Machine-learning estimates, not calculations

4H-silicon carbide [P63mc], manganese interstitial defect neighboring a sulfur dopant on a silicon site (Mn_i–S_Si) / ML-HSE06 / Eb for neutral pair from neutral constituents (energy cost of separating the pair) 1.45 eV
HZO (HfZrO4) [Pc], rhenium dopant on a hafnium site neighboring a gallium dopant on a hafnium site (Re_Hf–Ga_Hf), an ordered alloy / ML-estimated HSE06 (remark: shallow levels aren't counted) / trap level Et − Ev (0/−1) 3.91 eV
monoclinic hafnia, iron interstitial defect neighboring a molybdenum dopant on a hafnium site (Fe_i–Mo_Hf) / ML-predicted HSE06 / Eb for (Mo_Hf-Fe_i)^-4 formed from Mo_Hf^-3 + Fe_i^-1 (energy cost of separating the pair) 0.78 eV
indium(III) phosphide (InP), phosphorus vacancy neighboring a boron dopant on an indium site (V_P–B_In) / estimated HSE06 / Eb for Fermi level in the middle of the gap (energy cost of separating the pair) 0.3 eV
diamond-cubic carbon [Fd-3m], vacancy-assisted diffusion of substitutional arsenic on carbon sites, -1 charge state / ML-predicted r²SCAN / migration barrier 8.51 eV
aluminum nitride (AlN), silicon dopant on a nitrogen site neighboring a scandium dopant on an aluminum site (Si_N–Sc_Al) / ML-predicted HSE06 / Eb for neutral pair from neutral constituents (energy cost of separating the pair) 0.23 eV
silicon (Si), palladium substitutional neighboring a gold substitutional (Pd_Si–Au_Si) / ML-predicted HSE06 (remark: shallow levels aren't counted) / trap level Et − Ev (0/−1) 0.6 eV
boron nitride (BN) [F-43m], silicon dopant on a nitrogen site neighboring a lithium dopant on a boron site (Si_N–Li_B) / ML-estimated HSE06 / Eb for Fermi level at the conduction band minimum (energy cost of separating the pair) -1.76 eV
rhombohedral LAO [R-3c], tungsten dopant on a lanthanum site neighboring an indium dopant on a lanthanum site (W_La–In_La) / estimated HSE06 (remark: shallow levels aren't counted) / trap level Et − Ev (0/−1) 4.76 eV
gallium(III) nitride (GaN), gallium interstitial neighboring a lithium dopant on a gallium site (Ga_i–Li_Ga) / ML-estimated HSE06 / Eb for (Li_Ga-Ga_i)^+1 formed from Li_Ga^-2 + Ga_i^+3 (energy cost of separating the pair) 5.58 eV
monoclinic zirconium dioxide [P21/c], vacancy-assisted diffusion of substitutional aluminum on zirconium sites, -5 charge state / estimated r²SCAN / migration barrier 2.21 eV
θ-aluminum oxide [C2/m], Co_i diffusion, +1 charge state / ML-estimated HSE06 / migration barrier 0.3 eV
α-quartz silicon dioxide, carbon interstitial defect neighboring an aluminum dopant on a silicon site (C_i–Al_Si) / ML-predicted HSE06 / Eb for Fermi level in the middle of the gap (energy cost of separating the pair) 1.21 eV
beta-silicon nitride, tin dopant on a silicon site neighboring a cadmium dopant on a silicon site (Sn_Si–Cd_Si) / estimated HSE06 (remark: shallow levels aren't counted) / trap depth Ec − Et (0/−1) 4.89 eV
tetragonal STO, chromium interstitial defect neighboring a sodium dopant on a titanium site (Cr_i–Na_Ti) / ML-estimated HSE06 (remark: shallow levels aren't counted) / trap level Et − Ev (0/−1) 1.83 eV
Ga2O3 [C2/m], Si migration by the vacancy mechanism, β-phase, on O's site, paired with a vacancy of O, charge 0 / surrogate HSE06 / migration barrier 2.91 eV